Estimated by a model fitted to DFT

## zinc-blende SiGe, extra, interstitial K atom beside a F_i interstitial, an ordered alloy
ML-estimated HSE06 results
charge-conserving binding energy for F_i(+1) + K_i(+1) → F_i–K_i(+2): 0 eV

## silicon, silver at a silicon site paired with bismuth in place of one silicon atom
ML-estimated HSE06 results
binding energy of the complex formed via Ag_Si(-1) + Bi_Si(0) → Ag_Si–Bi_Si(-1): 1.21 eV

## 3C-SiC, nearest-neighbor pair of substitutional P on the C sublattice and substitutional Al on the Si sublattice
ML-estimated HSE06 results
binding energy (Fermi level at the valence band's top): 0.29 eV

## α-Al2O3 (space group R-3c), interstitial Na atom adjacent to an extra N atom between lattice sites
ML-predicted HSE06 results
binding energy (positive if they attract) (Fermi level at the valence band's top): -0.75 eV

## beta-Si3N4 (space group P63/m), C on the N site next to Mg at a Si site
ML-estimated HSE06 results
neutral-state association energy: 1.87 eV

## crystalline InGaZnO4, with Ga and Zn ordered in rows, Ti_Ga substitutional defect immediately neighbouring Ca substituting for Ga
estimated HSE06 results
binding energy of the complex formed via Ca_Ga(-1) + Ti_Ga(+1) → Ca_Ga–Ti_Ga(0): 0.52 eV

## bixbyite In2O3 (space group Ia-3), one W atom in place of a host In atom and the N_i defect side by side
estimated HSE06 results
binding energy at E_F = the conduction band's bottom: 2.31 eV

## zinc-blende GaAs (space group F-43m), arsenic substituting for gallium paired with tantalum in place of one gallium atom
surrogate HSE06 results
binding energy evaluated at the valence band's top: -0.95 eV

## rock-salt MgO, complex of tin in place of one magnesium atom and a carbon atom at an interstitial site
ML-estimated HSE06 results
binding energy evaluated at the conduction band's bottom: 1.32 eV

## tetragonal rutile SnO2, nearest-neighbour pair of one K atom in an interstitial position and a single Re atom replacing Sn
ML-predicted HSE06 results
binding energy (positive if they attract) (Re_Sn(+3) + K_i(+1) → Re_Sn–K_i(+4)): -1 eV

## wurtzite GaN, La_Ga-Ga_i pair
surrogate HSE06 results
binding energy (positive if they attract) (La_Ga(0) + Ga_i(+1) + 2 e⁻ → La_Ga–Ga_i(-1)): 0.52 eV

## quartz-type GeO2, C_Ge-Y_Ge complex
estimated HSE06 results
energy gain upon C_Ge(+1) + Y_Ge(+1) → C_Ge–Y_Ge(+2): 1.28 eV

## 2H-MoS2, Mg at a site normally held by Mo in the first coordination shell of P occupying one Mo site
surrogate HSE06 results
fixed-charge binding energy (q = 0): 0.86 eV

## monoclinic HfO2, complex of a Zr_Hf substitution and a Cr atom at an interstitial site
ML-HSE06 results
stabilization energy of the pair in Zr_Hf(0) + Cr_i(+3) → Zr_Hf–Cr_i(+3): 0.05 eV

## h-BN (space group P63/mmc), single N atom replacing B adjacent to the Na_B substitutional defect
ML-predicted HSE06 results
pair binding energy (N_B(+1) + Na_B(0) → N_B–Na_B(+1)): 2.45 eV

## orthorhombic Si2N2O, extra, interstitial Li atom beside N in place of one O atom
ML-HSE06 results
binding energy in the neutral charge state: 4.93 eV